Surrogate-model predictions for possibly hypothetical materials

Crystal & Functional & Remark & Valence offset (film less substrate) [eV] \\
\hline
CaWO4(001) with a ferroelectric orthorhombic ZrO2(110) overlayer & ML-r²SCAN+rVV10 with HSE06 band edges & - & 0.98 \\
CuInS2(110) with an InN(11-20) overlayer & ML-r²SCAN+rVV10 with HSE06 band edges & - & -0.55 \\
ZnSiAs2(101) with a HfGeTe4(010) overlayer & ML-r²SCAN+rVV10 with HSE06 band edges & - & 0.22 \\
SrTiO3(100) with a BaMg2P2(0001) overlayer & ML-r²SCAN+rVV10 with HSE06 band edges & - & 2.50 \\
P4mm PbTiO3(210) on Pm-3m BaSnO3(100) & ML-r²SCAN+rVV10 with HSE06 band edges & - & 1.40 \\
CaSb2O6(10-12) with a GdAlO3(001) overlayer, fit 2 & ML-r²SCAN+rVV10 with HSE06 band edges & 4f levels left out & 0.94 \\
Ge(110) with a Nb2O5(100) overlayer, fit 3 & ML-r²SCAN+rVV10 with HSE06 band edges & - & -3.76 \\
SnO2(110) with a Ca2SiO4(100) overlayer & ML-r²SCAN+rVV10 with HSE06 band edges & - & 0.97 \\
SrO(100) with an AgAlS2(101) overlayer & ML-r²SCAN+rVV10 with HSE06 band edges & - & 0.16 \\
MoSe2(0001) with a K2PtCl4(100) overlayer & ML-r²SCAN+rVV10 with HSE06 band edges & - & -0.08 \\
tetragonal PbTiO3(100) with a TiS3(10-1) overlayer, fit 2 & ML-r²SCAN+rVV10 with HSE06 band edges & - & 0.61 \\
tetragonal ZrO2(101) with a La2TiO5(001) overlayer & ML-r²SCAN+rVV10 with HSE06 band edges & - & 0.32 \\
cubic C(111) with a Ba2SnO4(001) overlayer & ML-r²SCAN+rVV10 with HSE06 band edges & - & -0.19 \\
P-4m2 AlInAs2(100) [zincblende (110)] on P21/c SrBiO3(010) & ML-r²SCAN+rVV10 with HSE06 band edges & - & 0.56 \\
CuGaS2(101) with a LiCl(100) overlayer & ML-r²SCAN+rVV10 with HSE06 band edges & - & -2.81 \\
RhVO4(001) [P21/c] with a SrMg2Sb2(0001) overlayer & ML-r²SCAN+rVV10 with HSE06 band edges & - & 1.28 \\
OsSb2(010) with a PbS(110) overlayer & ML-r²SCAN+rVV10 with HSE06 band edges & - & 0.31 \\
CaTiO3(001) with a Si(100) overlayer & ML-r²SCAN+rVV10 with HSE06 band edges & - & 3.40 \\
R-3m Ba3P2O8(0001) on P63mc CdS(0001)A & ML-r²SCAN+rVV10 with HSE06 band edges & - & -1.16 \\
InGaP2(100) [zincblende (110)] with a Ba4As2O(001) overlayer & ML-r²SCAN+rVV10 with HSE06 band edges & - & 0.37 \\
SrTiO3(100) with an AlP(110) overlayer & ML-r²SCAN+rVV10 with HSE06 band edges & - & 2.27 \\
Cu2HgSiTe4(001) with a TlBr(110) overlayer & ML-r²SCAN+rVV10 with HSE06 band edges & - & -1.39 \\
Fm-3m CaF2(111) on I4/mmm Ba2HfS4(001) & ML-r²SCAN+rVV10 with HSE06 band edges & - & -4.52 \\
Sr3As4(110) with a BiO2(111) overlayer & ML-r²SCAN+rVV10 with HSE06 band edges & - & -1.86 \\
Te2O5(100) with a SrF2(110) overlayer & ML-r²SCAN+rVV10 with HSE06 band edges & - & -0.01 \\
Si(100) with a BaHCl(001) overlayer, fit 2 & ML-r²SCAN+rVV10 with HSE06 band edges & - & -2.11 \\
ZnGa2Se4(100) with an AgAuF4(100) overlayer & ML-r²SCAN+rVV10 with HSE06 band edges & - & -0.99 \\
BeO(10-10) with a SrZn2P2(0001) overlayer, fit 2 & ML-r²SCAN+rVV10 with HSE06 band edges & - & 4.09 \\
SnO2(110) with a SrS(100) overlayer & ML-r²SCAN+rVV10 with HSE06 band edges & - & 2.28 \\
BaSnO3(100) with a Zr3GeO8(001) overlayer & ML-r²SCAN+rVV10 with HSE06 band edges & - & -0.73 \\
PbP2O6(10-12) [P-31m] with a cubic ZnS(100) overlayer & ML-r²SCAN+rVV10 with HSE06 band edges & - & 1.68 \\
cubic CdS(110) with a TeO2(100) overlayer & ML-r²SCAN+rVV10 with HSE06 band edges & - & -0.66 \\